Estimated by a model fitted to DFT

[ML-estimated HSE06] monoclinic HfO2 in P21/c, nearest-neighbour configuration of interstitial Li and one F atom in place of a host O atom (remark: shallow levels aren't counted): +2/0 level, VBM-referenced = 5.02 eV
[estimated HSE06] 3C-SiC, substitutional Al on the Si sublattice next to N substituting for C: energy gain upon Al_Si(-1) + N_C(+1) → Al_Si–N_C(0) = 0.95 eV
[estimated HSE06] α-Al2O3, Li_Al substitutional defect with Cl at a site normally held by O as its nearest neighbour: binding energy of the pair in charge state -1 = 1.76 eV